Wherever a method is named below, the value is a machine-learned estimate of what it would give, not a calculation or measurement. Some random noise has been added.

As for Sb occupying one O site with the W_i defect as its nearest neighbour in Si2N2O, the complex binding energy (sum of the two neutral formation energies minus that of the neutral pair) with estimated HSE06 comes out at 4.7 eV.
The segregation energy (best interface site versus semiconductor bulk, negative values favour pile-up) obtained with estimated r2SCAN for the VGe2/Si(111) heterointerface hosting Be on a host lattice site (remark: an idealized interface) is -2.31 eV.
For the Nb(110)/Ti-ended Ti5Si3(0001) (Mn5Si3 structure) stack with Mn at an areal density of 3.5 nm^-2 between the layers (remark: not checked against measurements), estimated r2SCAN gives the relaxed adhesion energy (work per area to split the interface, minimized over which surface keeps the impurity) as 3.4 J/m2.
The estimated HSE06 prediction for the interstitial binding energy (relative to the existing neutral cluster and a distant neutral interstitial, positive if bound) of Fe at an interstitial site attached to a single Al4V defect in Ge (Fd-3m) is 2.1 eV.
Applied to the Ba(110)/Sc2O3(110) (bixbyite structure) stack with Zr impurities at 9.5e14 cm⁻² between the layers (remark: not checked against measurements), estimated r2SCAN gives the relaxed film-substrate work of separation as about 1.38 J/m².
The table lists the estimated r2SCAN segregation energy (negative when the best interface site is more stable than a site inside the semiconductor) for an extra S atom between lattice sites in the interfacial region of W5Si3/Si(111) (remark: an idealized interface) as -1.84 eV.
For the binding energy for an extra W atom between lattice sites and one P atom in place of a host O atom in adjacent positions in the Sc2O3 lattice (remark: all defects neutral), the estimated HSE06 value is 3.76 eV.
Applied to a single Si atom replacing O adjacent to the Mg_Ga substitutional defect in InGaZnO4 (remark: all defects neutral), estimated HSE06 gives the pairwise binding energy as about 2.7 eV.
With estimated r2SCAN, the work of separation after relaxation for Cu(111) in contact with Nb-ended aluminium diboride-type NbB2(0001) across an interface containing 4.0 atoms of P per square nanometre (remark: not checked against measurements) is about 2.33 J/m2.
Estimated pair binding strength (energy by which the neutral pair lies below its separate neutral constituents) for an interstitial Ti atom next to the Se-on-O substitution in monoclinic HfO2 (estimated HSE06): 0.2 eV.
Based on estimated r2SCAN, the segregation energy (minimum dopant energy over interface sites minus its energy within the semiconductor) for the Fe_i defect at the ScNiSi/Si(001) interface (remark: an idealized interface) is estimated at about -1.99 eV.
Modelling Mg on the Si sublattice placed at the Hf2Cu-on-Si(001) interface (remark: an idealized interface) with estimated r2SCAN, one finds that the bulk-to-interface segregation energy is -2.83 eV.
The interfacial work of separation that estimated r2SCAN+rVV10 assigns to the Rh(111)/HfO2(001) (tetragonal zirconia structure) stack with 9.2 N atoms per square nanometre between the layers (remark: this method failed a lab check: a work of adhesion's change between two substrates) is 0.5 J/m2.
For the Cu(001)/α-cristobalite-type SiO2(101) interface with H at a dose of 2.4e14 cm^-2 (remark: not checked against measurements), the interfacial work of separation expected from estimated r2SCAN is about 0.1 J/m2.
Next is interstitial N held at a complex of one vacancy and one N on adjoining lattice sites in Si (Fd-3m), where estimated HSE06 puts the attachment energy (one extra neutral interstitial joining a neutral cluster, positive if bound) at 4.13 eV.
